Predictions of a model fitted to DFT for possibly hypothetical materials (not first-principles results):

| Crystal | Space group | System | Functional | Result |
|---|---|---|---|---|
| Cs₄RbBeCd₂Br₁₁(113) | Pmm2, #25 | - | an ML model of the study of adsorption in HSE06+D4 (starting from r2SCAN+rVV10's structures) | HSE06-D4 adsorption energy of CO -0.3 eV |
| Ti3Cu3N | Fd-3m | (331) surface | ML-RPBE | N adsorption energy (RPBE) -2.5 eV |
| Sc7GaNi2S7 | P6/mmm | (11-20) surface | ML-RPBE | H adsorption energy (RPBE) -0.7 eV |
| Rh₂SnIr(110) | Pmc2₁, #26 | - | ML-RPBE | N adsorption energy (RPBE) 0.2 eV |
| SGa2SiN4 | Pmn21 | (110) surface | ML-RPBE | H adsorption energy (RPBE) 0.1 eV |
| Zr₃Si₅(001) | P4/n, #85 | - | ML-r²SCAN | DFT-r2SCAN adsorption energy of atomic hydrogen -0.3 eV |
| BaAg₂SiS₄(010) | I222, #23 | - | an ML model of the study of adsorption in HSE06 (starting from r2SCAN+rVV10's structures) | hybrid-DFT (HSE06) adsorption energy for *S 0.7 eV |
| RhPt₅(110) | I4/mcm, #140 | - | ML-r²SCAN | DFT-r2SCAN adsorption energy of atomic oxygen 1.0 eV |
| CrSi₂(114) | I4/mmm, #139 | - | ML-r²SCAN | DFT-r2SCAN adsorption energy of atomic hydrogen -0.3 eV |
| ZrAl₄BiRu₂Rh(100) | F-43m, #216 | - | ML-RPBE | N adsorption energy (RPBE) -0.5 eV |
| C₁₈H₁₅BrNO₃P(2-13) | P-1, #2 | - | an ML model of the study of adsorption in HSE06 (starting from r2SCAN's structures) | energy of adsorption of CO from the Heyd–Scuseria–Ernzerhof (HSE06) functional -0.1 eV |
| MgNi₃Zn₂(111) | P4/mmm, #123 | - | an ML model of the study of adsorption in HSE06 (starting from r2SCAN's structures) | hybrid-DFT (HSE06) adsorption energy for *H -0.9 eV |
| MgScRh14O2 | Pm | (001) surface | ML-r²SCAN | DFT-r2SCAN adsorption energy of atomic hydrogen -0.8 eV |
| OHf₃N₄(001) | Cmmm, #65 | - | an ML model of the study of adsorption in HSE06+D4 (starting from r2SCAN's structures) | H* adsorption energy ΔE_ads (hybrid DFT, HSE06+D4) -0.9 eV |
| NbRhNi₆(100) | I4/mmm, #139 | - | ML-BEEF-vdW, on RPBE's structures | energy of adsorption Ead of hydrogen at the BEEF-vdW level -0.6 eV |
| NiPt₄(110) | I4/m, #87 | - | ML-r²SCAN | *OOH adsorption energy ΔE from r2SCAN 3.5 eV |